Rough figures, taken from calculations and perturbed at random

We ran approximate DFT-HSE06 on a silicon antisite on the hafnium site neighboring a boron dopant on a silicon site in hafnium silicate (I4<sub>1</sub>/amd) and found that its E<sub>b</sub> (neutral defects, isolated defects minus complex) is 1.49 eV.
We ran approximate DFT-HSE06 on Ca on Hf's site next to S on O's site in monoclinic HfO2 (P21/c) and found that its E<sub>b</sub> ((Ca<sub>Hf</sub>–S<sub>O</sub>) (q = 0) from Ca<sub>Hf</sub> (q = -2) + S<sub>O</sub> (q = +2), isolated defects minus complex) is 1.53 eV.